BaHf0.5Ti0.5O3/PbZrO3 on YInO3(001) / an ML model of a dielectric-dependent hybrid + spin-orbit coupling (remark: this method failed a lab check) / electron barrier from the first layer into the second -0.01 eV
β-(Al0.125Ga0.875)2O3–β-Al0.5In0.5GaO3 heterointerface on a (010) β-AlGaO3 substrate / an ML model of a dielectric-dependent hybrid + spin-orbit coupling (remark: this method failed a lab check) / electron barrier from the first layer into the second -0.46 eV